formula; space group; system; method; remark; result
Co3In–a-ZrO2 interface; -; -; ML-r²SCAN; "a learned potential made the glass; this method failed a lab check"; effective work function 4.11 eV
As4Mo16SrTa18; P4/mmm, No. 123; -; ML-r²SCAN+rVV10; -; bulk modulus 167 GPa
Na4O12Sn5; P-3m1, No. 164; -; ML-HSE06, on the structure from r²SCAN; -; electronic permittivity in HSE06 3.11
SrCaH2Cl2; P4mm; temperature: 300; ML-r²SCAN; -; mean lattice thermal conductivity with one isotope of each element at 300 K by the Boltzmann equation in r2SCAN 3.8 W/(m K)
CoGeO6W; P-31c, No. 163; -; ML-r²SCAN+U; -; electron effective mass 1.81 electron masses
D019 trititanium aluminide (10-10) deposited on rhombohedral indium monoselenide (0001); -; -; ML-r²SCAN+rVV10 with HSE06 band edges; this method failed a lab check; electron barrier 0.72 eV
In0.1875Al0.0625Ga0.75As–In0.6875Ga0.3125As0.5P0.5 heterointerface on InP(001); -; -; ML-HSE06+SOC; this method failed a lab check; electron barrier from the first layer into the second -0.01 eV
F7Ni2Rh; P-1, No. 2; -; ML-HSE; -; electronic permittivity 2.73
trigonal tin diselenide (0001)/tetragonal Ba2HfS4 (001) junction; -; -; ML-r²SCAN+rVV10 with HSE06 band edges; -; valence offset (film less substrate) -0.66 eV
anti-CdI2-structured tantalum hemicarbide (01−11)–lead (111) interface; -; -; ML-r²SCAN+rVV10; this method failed a lab check; work of separation 1.80 J/m²
As3OSr3Ta (112) surface; Pnma, No. 62; from the bulk band edges; ML-r²SCAN+rVV10; -; ionization energy 3.87 eV
strontium stannate–BaSn0.25Ge0.75O3 heterointerface on PbSnO3(001); -; -; an ML model of a dielectric-dependent hybrid+SOC; this method failed a lab check; hole barrier from the first layer into the second -0.71 eV
hexagonal lead iodide (0001) [4H polytype]/cubic barium stannate (100) junction; -; -; ML-r²SCAN+rVV10 with HSE06 band edges; -; valence offset (film less substrate) -0.04 eV
HSe2V; R3m, No. 160; N_Se defect, in the growth regime where the defect forms most readily; ML-r²SCAN with HSE06 band edges; further charges may be stable; formation energy with Fermi level in mid gap 1.95 eV
Hf3Si2 on α-Ga2O3(0001); -; -; ML-r²SCAN; -; interface energy -3.51 J/m²
(BrOF2)(PF6); Pna21; -; ML-r²SCAN+rVV10; -; electron effective mass 11.5 electron masses
Cu2HfSeTe2; C2/m, No. 12; N_Se defect; ML-HSE; further charges may be stable; transition level above valence band (0/-1) 0.02 eV
Co28Mg14Na3Si3; P-3, No. 147; -; ML-r²SCAN; -; predicted band gap 0.00 eV
Zn (111) surface; Fm-3m, No. 225; -; ML-RPBE; -; adsorption energy of H by RPBE 0.61 eV
V6WSe10S4; R3; neutral S vacancy, S-rich; ML-r²SCAN+rVV10; -; formation energy 2.88 eV
Al4As5In; C222_1, No. 20; -; ML-r²SCAN+rVV10; -; bulk modulus 74 GPa
OsB2 on AlAs(001); -; -; ML-r²SCAN; -; interface energy 1.82 J/m²
Ni2Ag6SnSb9; I-42m; -; ML-r²SCAN; -; bulk modulus 72 GPa
nickel disilicide (110)/ML WSi2N4 contact; -; -; ML-r²SCAN+rVV10 with HSE06 band edges; this method failed a lab check; electron barrier 1.58 eV